Machine-learning estimates, not calculations

| Formula | Theory | Remark | Work of separation W_sep [J/m^2] |
|---|---|---|---|
| Pnnm OsAs2(101) on Pnma TcP3(100) | surrogate r2SCAN+rVV10 | - | 2.3 |
| rhombohedral LaAlO3(11-20) deposited on ThSiO4(110) | surrogate r2SCAN+rVV10 | - | 2.11 |
| LaRh(010) deposited on YGe(010) | surrogate r2SCAN+rVV10 | - | 2.01 |
| R-3m Bi(0001) on Pnma Sb2S3(101) | surrogate r2SCAN+rVV10 | this method failed a lab check: work of separation | 0.26 |
| Im-3m Na(110) on Pnma PtGe(001) | surrogate r2SCAN+rVV10 | - | 1.58 |
| AcH2(110) deposited on Na2S(111) | surrogate r2SCAN+rVV10 | this method failed a lab check: work of separation | 0.75 |
| P6/mmm YGa2(10-11) on Pnma PrScO3(001) | surrogate r2SCAN+rVV10 | this method failed a lab check: work of separation | 1.49 |
| Fm-3m PtIn2(111) on Pm-3m NdCd(100) | surrogate r2SCAN+rVV10 | - | 2.49 |